Estimates, from a fitted model

ZrIrSb0.95Ge0.05 possesses an ML-estimated energy gap of 1.86 eV.
Lu0.94Tm0.06VO4 possesses an ML-estimated energy gap of 3.53 eV.
Ti0.9Ga0.1 possesses an ML-estimated shear modulus G of 54 GPa.
Al2Hg2Se5 possesses an ML-estimated bulk modulus K of 32 GPa.
Ca3Cr2Ge3Se12 possesses an ML-estimated Debye characteristic temperature of 240 K.
Ag2BaSe2 possesses an ML-estimated volume per atom of 25.1 Å³.
LaIr13 possesses an ML-estimated coefficient of linear thermal expansion of 7.0 10⁻⁶/K.
Cs9Rb2La3CoF22 possesses an ML-estimated melting temperature T_m of 850 K.